compound; symmetry; case; theory; formation enthalpy [eV]
Hf4Co8Ge3; Fm-3m; neutral v_Co, under cobalt-rich conditions; ML-r²SCAN; 0.4